Neural-network predictions for known or invented materials (not first-principles results):

| Formula | Space group | Functional | Im ε_inter at ħω = 3 eV |
|---|---|---|---|
| Ce3P2Se | Immm, no. 71 | ML-r2SCAN+rVV10 | 7.6 |